Estimates, from a fitted model

# ML-estimated formation enthalpy per atom [eV/atom]; ML-estimated point of fusion [K]; ML-estimated atomic volume [Å³]
Rb3BO3 is -2.14 995 19.54
Yb0.01VDy0.99O4 is -3.19 2070 13.38
Te3As4Pb5O20 is -1.37 1116 15.31
Mo0.5688Ti0.3792N0.954Co1.098 is -0.56 1604 10.31
Mg(GaH4)2 is 0.00 329 13.66
Co2GeMo is -0.21 1661 12.47
FeBr is -0.57 850 22.2
Sb3Te5 is -0.12 888 31.9
Sc2Mo3O12 is -2.56 1432 17.22
CaTi2O5 is -3.37 1868 12.05
TiInGe2 is -0.34 1223 17.98
Li6Cr5O18 is -1.94 738 12.27
FeSb is -0.08 1295 17.70
orthorhombic Zn1.8Co0.2SiH2O5 (Imm2) is -1.97 1171 11.20
Ir0.8Sn0.2O2 is -1.02 1745 10.90
Fe0.75Ta0.25Ir0.996 is -0.35 2129 13.65
RbZnCl3 is -1.84 596 28.2
CaGaIrS4F is -1.40 1326 19.56
Ni3O4 (Fd-3m) is -1.12 1640 9.63
ordered Cs1.5Rb0.5WO4 is -2.35 1127 22.2
Mg3Mo2 is 0.09 1315 18.47
InFe is 0.02 1209 17.48
Fe2S3 is -0.54 1193 15.86
ScP5 is -0.58 1223 18.25